TiO<sub>2</sub> [Pbcn], Nb<sub>Ti</sub>
functional: ML-HSE06
remark: further charges may be stable
transition level above valence band (+1/0): 3.74 eV

PbHfO3 [P4mm], Bi on Pb's site
functional: ML-r2SCAN with HSE06 band edges
remark: further charges may be stable
transition level above valence band (+1/0): 3.07 eV

PdSnS<sub>4</sub> [P2/m], S<sub>i</sub>
functional: ML-HSE06
remark: further charges may be stable
transition level above valence band (+1/0): 0.52 eV

Rb<sub>3</sub>CdH<sub>5</sub> [I4/mcm], substitutional vanadium on the cadmium site
functional: ML-HSE06
remark: further charges may be stable
transition level above valence band (+1/0): 2.11 eV

AlGaN<sub>2</sub> [Pmc2<sub>1</sub>], H<sub>i</sub>
functional: ML-DD-RSH-CAM
remark: further charges may be stable
transition level above valence band (+1/0): 3.77 eV

LiNbO2 [R3m], interstitial H
functional: ML-DD-RSH-CAM
remark: further charges may be stable
transition level above valence band (+1/0): 1.85 eV

GeO<sub>2</sub> [P3<sub>2</sub>21], O<sub>i</sub>
functional: ML-HSE06
remark: further charges may be stable
transition level above valence band (+1/0): 1.66 eV

Cd<sub>2</sub>CuO<sub>3</sub> [Imm2], Cd<sub>i</sub>
functional: ML-r2SCAN with HSE06 band edges
remark: further charges may be stable
transition level above valence band (+1/0): 1.13 eV

KTe [P2<sub>1</sub>/c], Br<sub>Te</sub>
functional: ML-HSE06
remark: further charges may be stable
transition level above valence band (+1/0): 0.46 eV

GaAl<sub>2</sub>Sb<sub>3</sub> [Cc], Sb<sub>i</sub>
functional: ML-r2SCAN+rVV10 with HSE06 band edges
remark: further charges may be stable
transition level above valence band (+1/0): 0.40 eV

YF<sub>3</sub> [P-3c1], Ru<sub>Y</sub>
functional: ML-HSE06
remark: further charges may be stable
transition level above valence band (+1/0): 3.24 eV

SnCoO3 [P4mm], Fe on Co's site
functional: ML-HSE06
remark: further charges may be stable
transition level above valence band (+1/0): 1.56 eV

Ca<sub>2</sub>TiSnSi<sub>2</sub>O<sub>10</sub> [P-1], H<sub>i</sub>
functional: ML-r2SCAN with HSE06 band edges
remark: further charges may be stable
transition level above valence band (+1/0): 3.84 eV

B<sub>4</sub>C [R-3m], Si<sub>C</sub>
functional: ML-r2SCAN with HSE06 band edges
remark: further charges may be stable
transition level above valence band (+1/0): 0.77 eV

Mg<sub>2</sub>CdSe<sub>3</sub> [Cc], Tm<sub>Mg</sub>
functional: ML-DD-RSH-CAM
remark: further charges may be stable; 4f levels left out
transition level above valence band (+1/0): 3.49 eV

Ca<sub>3</sub>SbCl<sub>3</sub> [Pm-3m], v<sub>Cl</sub>
functional: ML-r2SCAN+rVV10 with HSE06 band edges
remark: further charges may be stable
transition level above valence band (+1/0): 1.45 eV

ZrO2 [Pbca], Co on Zr's site
functional: ML-HSE06
remark: further charges may be stable
transition level above valence band (+1/0): 0.64 eV

CaF<sub>2</sub> [P4/mmm], As<sub>F</sub>
functional: ML-r2SCAN with HSE06 band edges
remark: further charges may be stable
transition level above valence band (+1/0): 3.87 eV

Ni2Sb2O7 [Imma], interstitial H
functional: ML-DD-RSH-CAM
remark: further charges may be stable
transition level above valence band (+1/0): 4.06 eV

AgIn2PSe2 [I-4m2], Zr on Ag's site
functional: ML-r2SCAN+rVV10 with HSE06 band edges
remark: further charges may be stable
transition level above valence band (+1/0): 0.84 eV

TlAsS<sub>2</sub> [P-1], S<sub>i</sub>
functional: ML-HSE06
remark: further charges may be stable
transition level above valence band (+1/0): 0.42 eV

Zn3BeSe4 [P-43m], Al on Be's site
functional: ML-HSE06
remark: further charges may be stable
transition level above valence band (+1/0): 2.98 eV

La2O2Se [P-3m1], N on Se's site
functional: ML-r2SCAN with HSE06 band edges
remark: further charges may be stable
transition level above valence band (+1/0): 0.72 eV

CsZr<sub>2</sub>C<sub>5</sub>N<sub>9</sub> [I4/m], v<sub>C</sub>
functional: ML-HSE06
remark: further charges may be stable
transition level above valence band (+1/0): 1.82 eV

AgInTeS [Cc], F on Te's site
functional: ML-HSE06
remark: further charges may be stable
transition level above valence band (+1/0): 1.13 eV

Cs<sub>2</sub>S<sub>3</sub> [Cmc2<sub>1</sub>], v<sub>S</sub>
functional: ML-HSE06
remark: further charges may be stable
transition level above valence band (+1/0): 0.30 eV

ZnAl<sub>4</sub>S<sub>7</sub> [Pmn2<sub>1</sub>], S<sub>Al</sub>
functional: ML-HSE06
remark: further charges may be stable
transition level above valence band (+1/0): 1.17 eV

BaMg3MoW3O16 [Fmm2], Ba on Mo's site
functional: ML-HSE06
remark: further charges may be stable
transition level above valence band (+1/0): 1.44 eV

MgGeN<sub>2</sub> [Pna2<sub>1</sub>], v<sub>N</sub>
functional: ML-r2SCAN with HSE06 band edges
remark: further charges may be stable
transition level above valence band (+1/0): 2.81 eV

RuS<sub>2</sub> [Pa-3], Ni<sub>S</sub>
functional: ML-HSE06
remark: further charges may be stable
transition level above valence band (+1/0): 0.58 eV

K<sub>2</sub>PbP<sub>4</sub>O<sub>12</sub> [I-4], v<sub>O</sub>
functional: ML-HSE06
remark: further charges may be stable
transition level above valence band (+1/0): 2.14 eV

V<sub>2</sub>O<sub>3</sub>(SeO<sub>4</sub>)<sub>2</sub> [C2/c], Li<sub>i</sub>
functional: ML-r2SCAN with HSE06 band edges
remark: further charges may be stable
transition level above valence band (+1/0): 2.71 eV